Every entry in this file is a machine-learned estimate of what the listed functional would return, not a calculated or measured result. Some random noise has been added.

Method: estimated HSE06; property: binding energy (neutral defects, positive means attraction); structure: F on O's site next to Te on O's site in α-quartz SiO2 (P3221); value: -0.31 eV.
The estimated HSE06 value of the binding energy (neutral pair from neutral constituents, positive if bound) for the (Nb_In + Sᵢ) complex in cubic In₂O₃ is 1.56 eV.
When a defect pair of a substitutional Be impurity at the Al site and a substitutional S impurity at the N site (BeAl–SN) in AlN (aluminum nitride) is treated with estimated HSE06, the E_b (> 0 is attractive) for neutral defects is about 5.4 eV.
Going by estimated HSE06, the complex binding energy (positive means attraction) for neutral pair from neutral constituents for the (Zr_{i}–Cr_{Mg}) defect complex in MgO (Fm-3m) should be 4.6 eV.
In the estimated HSE06 description of an oxygen-site vacancy next to the hafnium interstitial in fluorite CeO2, the pair binding energy (> 0 is attractive) for neutral defects is 0.9 eV.
For the Bi-H pair (BiN–HN) in h-BN, the E_b for neutral defects (isolated defects minus complex) expected from estimated HSE06 is about 3.1 eV.
For a nearest-neighbor P<sub>O</sub>–Sb<sub>Al</sub> pair in corundum (Al<sub>2</sub>O<sub>3</sub>), the estimated HSE06 pairing energy (positive = bound) for neutral pair from neutral constituents is 6.2 eV.
For the E_b for neutral pair from neutral constituents (positive means attraction) of a pair made of substitutional Bi on the O site and substitutional As on the Si site (Bi_O–As_Si) in quartz (silicon(IV) oxide) (P3221, no. 154), estimated HSE06 yields 4.9 eV.
Entry for $\mathrm{N_{O}}$-$\mathrm{Pt_{i}}$ in ordered Hf$_{0.5}$Zr$_{0.5}$O$_{2}$ (Pc, ordered alloy): estimated HSE06 binding energy E$_{b}$ (neutral pair from neutral constituents, isolated defects minus complex) = about 4.0 eV.
